Machine-learning estimates, not calculations

hexagonal PtSn(101̄0) grown on tetragonal CoF₂(100) by estimated r2SCAN+rVV10 (remark: this method failed a lab check: work of separation) → work of separation 0.59 J/m²
trigonal Sc₂C(0001) grown on tetragonal In(101) by estimated r2SCAN+rVV10 → work of separation 2.57 J/m²
cubic YSb(100) grown on hexagonal Tc(101̄0) by estimated r2SCAN+rVV10 → work of separation 2.52 J/m²
cubic Pb(111) grown on cubic ScAl₃(100) by estimated r2SCAN+rVV10 → work of separation 1.48 J/m²
cubic Pd(100) grown on orthorhombic BaAg₂(011) by estimated r2SCAN+rVV10 → work of separation 2.62 J/m²
hexagonal Be(101̄0) grown on orthorhombic Zr₂Se(110) by estimated r2SCAN+rVV10 → work of separation 3.29 J/m²
R-3m Ba2PCl(10-14) on P2/c GdTaO4(010) by estimated r2SCAN+rVV10 → work of separation 0.6 J/m²
cubic YH₂(110) grown on tetragonal TiGa₃(001) by estimated r2SCAN+rVV10 → work of separation 1.71 J/m²
hexagonal Li₃As(0001) grown on cubic InP(111)B by estimated r2SCAN+rVV10 → work of separation 1.04 J/m²
hexagonal Co(101̄1) grown on cubic Pt(111) by estimated r2SCAN+rVV10 → work of separation 4.7 J/m²
hexagonal NaO(101̄0) grown on orthorhombic SnS(100) by estimated r2SCAN+rVV10 → work of separation 0.62 J/m²
hexagonal MoP(0001) grown on orthorhombic FeP₂(001) by estimated r2SCAN+rVV10 (remark: this method failed a lab check: work of separation) → work of separation 4.58 J/m²